Output of a DFT surrogate for real and hypothetical materials (not simulated directly).

Calculations on tetragonal Ag₂CuY (P4/mmm, no. 123) with ML-r2SCAN yield a plasma energy of 5.52 eV.
With ML-r2SCAN, we obtain for tetragonal AgAl₃P₂S₂ (P4̄m2, no. 115) a direction-averaged coefficient of linear thermal expansion (CLTE) at 300 K of 4.6 ppm/K.
Calculations on W incorporated on the Nb sublattice in cubic Ag₃NbS₄ (P4̄3m, no. 215) with ML-r2SCAN+rVV10 with HSE06 band edges (remark: further charges may be stable) yield an acceptor level (0/1-) above Ev of 2.38 eV.
Calculations on Zr(0001) on HfSiO4(100) (zircon structure) with ML-r2SCAN+rVV10 with HSE06 band edges yield a φBn of 2.19 eV.